Estimated by a model fitted to DFT

[ML-HSE06] h-BN, I–Mg complex (IN–MgB) (remark: shallow levels aren't counted): acceptor ionization energy (1-/0) = 4.64 eV
[ML-predicted HSE06] monoclinic HfO2 (#14), B–Lu complex (BHf–LuHf) (remark: shallow levels aren't counted): donor level (0/1+) above E_v = 0.56 eV
[ML-estimated HSE06] cubic In2O3, Ca–O complex (Ca_In–O_i) (remark: shallow levels aren't counted): double donor level (1+/2+) above E_v = 0.18 eV
[ML-estimated HSE06] cubic diamond (C), Ga–Cu complex (Ga_C–Cu_i) (remark: shallow levels aren't counted): acceptor ionization energy (1-/0) = 4.75 eV
[ML-predicted HSE06] hexagonal GaN, W–O complex (W_Ga–O_i) (remark: shallow levels aren't counted): transition level (1+/3+) above E_v = 0.99 eV
[estimated HSE06] HfZrO4 (Pc), Lu on Hf's site next to Sb on Zr's site, an ordered alloy (remark: shallow levels aren't counted): transition level (2-/0) above E_v = 4.07 eV
[ML-predicted HSE06] wurtzite AlN, B–Li complex (B_Al–Li_i) (remark: shallow levels aren't counted): double donor level (1+/2+) above E_v = 0.05 eV
[surrogate HSE06] low quartz (SiO2), vacancy–Be complex (Vac_Si–Be_i) (remark: shallow levels aren't counted): double donor level (1+/2+) above E_v = 0.71 eV